About these data: all values are estimated by a machine-learned model of the named method and are neither calculated nor measured. Some random noise has been added.

Density functional theory with surrogate r2SCAN puts the dopant segregation energy for an interface between amorphous Dy2O3 and SiGe(001) containing Cu at an interstitial site (remark: an idealized interface; a learned potential made the glass) at -1.5 eV.
In surrogate r2SCAN, the segregation energy per dopant atom associated with substitutional Sn at the interface of Si(111) with an overlayer of ErAu (remark: an idealized interface) is -1.1 eV.
In the surrogate r2SCAN description of one Nb atom in an interstitial position sitting between the TiIr film and the Si(110) surface (remark: an idealized interface), the dopant segregation energy (best interface site relative to the semiconductor interior, negative if the interface is preferred) is -1.93 eV.
The short answer is that the surrogate r2SCAN interfacial segregation energy for an extra Pd atom between lattice sites sitting between the MgGa2 (relaxed from COD 1523559) film and the Si(111) surface (remark: an idealized interface) is -2.73 eV.
